Surrogate-model predictions

ML-predicted r2SCAN+rVV10 gives Pt (111) on GeS (100) (remark: this method failed a lab check: work of separation) a work of separation of 1.8 J/m2.
ML-predicted r2SCAN+rVV10 gives MnAl (001) on Co2FeAl (110) a work of separation of 4.2 J/m2.
ML-predicted r2SCAN+rVV10 predicts that Mg2NF (001) on Cu2O (110) has a work of separation of 1.8 J/m2.
ML-predicted r2SCAN+rVV10 gives LiPb (01-12) on AlN (11-20) (remark: this method failed a lab check: work of separation) a work of separation of 0.9 J/m2.
ML-predicted r2SCAN+rVV10 gives CuAl2 (110) on HfB2 (0001) a work of separation of 4 J/m2.
ML-predicted r2SCAN+rVV10 gives Tl (0001) on KSmS2 (0001) (remark: this method failed a lab check: work of separation) a work of separation of 0.3 J/m2.
ML-predicted r2SCAN+rVV10 predicts that hexagonal CdS (10-10) on BaS3 (101) has a work of separation of 0.6 J/m2.
ML-predicted r2SCAN+rVV10 predicts that Cu3Au (110) on ZnTe (110) (remark: this method failed a lab check: work of separation) has a work of separation of 1.2 J/m2.
ML-predicted r2SCAN+rVV10 gives RuAl (110) on MgAg (110) a work of separation of 2.9 J/m2.
ML-predicted r2SCAN+rVV10 gives Fm-3m Ba2MgWO6(110) on Fd-3m Si(110) a work of separation of 1.6 J/m2.
ML-predicted r2SCAN+rVV10 gives C2 Ni5Ge3(100) on Immm Ti3B4(001) a work of separation of 4.5 J/m2.
ML-predicted r2SCAN+rVV10 predicts that SrTl (110) on BaTe2 (112) (remark: this method failed a lab check: work of separation) has a work of separation of 1.4 J/m2.
ML-predicted r2SCAN+rVV10 predicts that YGa2 (11-20) on MgF2 (110) (remark: this method failed a lab check: work of separation) has a work of separation of 0.6 J/m2.
ML-predicted r2SCAN+rVV10 predicts that SrMg (110) on PtAl (110) has a work of separation of 2.6 J/m2.
ML-predicted r2SCAN+rVV10 gives P4/mmm NbIr(100) on F-43m BAs(110) (remark: this method failed a lab check: work of separation) a work of separation of 3.6 J/m2.
ML-predicted r2SCAN+rVV10 predicts that Ta (110) on B-terminated Mo2B (001) (CuAl2 type) (remark: this method has passed no lab check, and failed one on pairs that react) has a work of separation of 5.6 J/m2.
ML-predicted r2SCAN+rVV10 gives Al (001) on B-terminated MgB2 (0001) (aluminium diboride type) (remark: this method has passed no lab check, and failed one on pairs that react) a work of separation of 4 J/m2.
ML-predicted r2SCAN+rVV10 predicts that cubic CsPbBr3 (110) on As2Se3 (010) has a work of separation of 0.3 J/m2.
ML-predicted r2SCAN+rVV10 predicts that KHoS2 (0001) on BiOI (001) has a work of separation of 0.2 J/m2.
ML-predicted r2SCAN+rVV10 predicts that YB2 (10-10) on YGa2 (10-11) has a work of separation of 3.5 J/m2.
ML-predicted r2SCAN+rVV10 gives Sr(111) on Sc2Si2O7(110) (thortveitite structure) (remark: this method failed a lab check: a work of adhesion's change between two substrates) a work of separation of 0.8 J/m2.
ML-predicted r2SCAN+rVV10 gives MgGeAs2 (001) on Cu3TaTe4 (100) a work of separation of 0.7 J/m2.
ML-predicted r2SCAN+rVV10 gives GeSe (100) on NaHoS2 (10-11) a work of separation of 0.4 J/m2.
ML-predicted r2SCAN+rVV10 predicts that TaGe2 (10-10) on trigonal SiO2 (01-11) (remark: this method failed a lab check: work of separation) has a work of separation of 2.2 J/m2.
ML-predicted r2SCAN+rVV10 predicts that PtIn2 (111) on AuSn (10-11) has a work of separation of 1.5 J/m2.
ML-predicted r2SCAN+rVV10 gives Zr3AlN (010) on La2BiO2 (101) a work of separation of 2.5 J/m2.
ML-predicted r2SCAN+rVV10 predicts that I4/mmm CaO2(001) on Fm-3m ThO2(111) has a work of separation of 0.8 J/m2.
ML-predicted r2SCAN+rVV10 predicts that TaTe2 (20-1) on Er (0001) has a work of separation of 2.2 J/m2.
ML-predicted r2SCAN+rVV10 gives Pm-3m Ca3SnO(110) on R-3c AlF3(01-12) a work of separation of 0.6 J/m2.
ML-predicted r2SCAN+rVV10 gives Cmcm YSi(001) on P-3m1 HfS2(0001) (remark: this method failed a lab check: work of separation) a work of separation of 0.9 J/m2.
ML-predicted r2SCAN+rVV10 gives FeCo (110) on Si (110) (remark: this method failed a lab check: work of separation) a work of separation of 3.7 J/m2.
ML-predicted r2SCAN+rVV10 gives Immm Sr2PdO3(001) on Pnma YF3(101) a work of separation of 0.8 J/m2.